# ML estimates for possibly hypothetical materials (not calculations)

We ran ML-r²SCAN on the (10-17) surface of NaHf2Be3 (R-3m) and found that its work function is 2.99 eV.

When Hf in W at 400 K is calculated with ML-r²SCAN, the free energy of segregation to grain boundaries is -0.69 eV.